# Surrogate-model predictions for real and hypothetical materials

1. BaSrSi2F12 [P1]: ML-r2SCAN meta-GGA effective mass of a hole (m*h) 20.2 mₑ
2. monoclinic Tl2TiBr2F4 [#12]: ML-r2SCAN meta-GGA effective mass of a hole (m*h) 1.18 mₑ
3. monoclinic LiAs4H13C5N6O8 [#5]: ML-r2SCAN+rVV10 effective mass of a hole (m*h) 6.2 mₑ
4. cubic LiCa3Mg4Mo2N9 [#202]: ML-r2SCAN meta-GGA effective mass of a hole (m*h) 4.5 mₑ
5. trigonal BaNiIrO6 [#149]: ML-r2SCAN+U effective mass of a hole (m*h) 7.6 mₑ
6. rhombohedral magnesium hexafluorostannate (MgSnF6) [#148]: ML-r2SCAN meta-GGA effective mass of a hole (m*h) 11.0 mₑ
7. KPu2VCuCl9 [P-1]: ML-r2SCAN+U+rVV10 effective mass of a hole (m*h) 20.2 mₑ
8. TiVIn4Cl10 [C2/m]: ML-r2SCAN+U+rVV10 effective mass of a hole (m*h) 2.15 mₑ